Estimates, from a fitted model

For each compound: ML-estimated Debye temperature Θ_D [kelvin]; ML-estimated volume per atom [Å³]; ML-estimated formation enthalpy [eV/atom]; ML-estimated coefficient of thermal conductivity [W/(m K)]
Zn0.2Hg1.8TeSe5: 149, 27.8, -0.15, 0.48
Li0.3Ta0.3Nb0.7S2: 311, 18.23, -1.32, 2.2
Mg0.4Pd1.6: 287, 15.07, -0.37, 56
TbGa2I2: 172, 30.2, -1.01, 4.9
LaNi3Ru4S12: 376, 16.22, -0.75, 2.8
TbSbSeSO: 226, 21.6, -1.82, 1.4
MgAs2: 267, 23.9, -0.41, 4.0
Nb0.97Hf0.03: 267, 18.22, -0.03, 37
Zr2.76Ni2Sn0.24: 300, 17.53, -0.51, 6.6
Zr2Ni0.52Fe0.48 (space group I4/mcm): 234, 18.76, -0.30, 6.8
Mg2ZnAs2: 326, 20.5, -0.60, 2.4
TaAl2Pd5: 289, 14.71, -0.73, 15
AlErPt: 231, 18.99, -1.17, 17
PtAg2: 258, 16.16, -0.03, 210
GdDyMg: 194, 29.1, -0.12, 8
Ni0.2Sn0.8Te: 184, 28.6, -0.25, 3.4